Estimated by a model fitted to DFT

Within estimated r2SCAN+rVV10, Nb3Au(110) [Pm-3n] deposited on BiVO4(010) [Pbcn] (remark: this method failed a lab check: work of separation) is found to have a work of separation of 2.72 J/m².